Estimates for ideal, clean interfaces

Crystal, Theory, Remark, Ideal work of separation (W_sep) [J/m^2]
InTe(100)/HoTe(100) interface, ML-r2SCAN+rVV10, -, 1.1
Ti3AlC(100)/BaPbO3(001) interface, ML-r2SCAN+rVV10, this method failed a lab check: work of separation, 5.2
P-3m1 ZrTe2(0001) on Fm-3m Pt(111), ML-r2SCAN+rVV10, -, 1.29
Cr3C(010)/rhombohedral LaAlO3(10-11) interface, ML-r2SCAN+rVV10, this method failed a lab check: work of separation, 2.07
K2O(110)/As2Se3(010) interface, ML-r2SCAN+rVV10, -, 0.55
PtGe(011)/Ti3Al(10-10) interface, ML-r2SCAN+rVV10, -, 3.18
Fd-3m YIr2(111) on Pnnm RuAs2(010), ML-r2SCAN+rVV10, this method failed a lab check: work of separation, 2.98
Im-3m Li(111) on P63/mmc Na3P(10-10), ML-r2SCAN+rVV10, this method failed a lab check: work of separation, 0.83